ML-r2SCAN+rVV10 predicts that orthorhombic ZrTe₅(010) on top of orthorhombic Bi₂GeO₅(110) (remark: this method failed a lab check) has a work per unit area to separate the interface into two free surfaces of 0.24 J m⁻².
ML-r2SCAN+rVV10 gives a (1 1 1)-oriented surface of yttrium monosilicide (YSi) (space group Cmcm) an electron work function of 3.71 eV.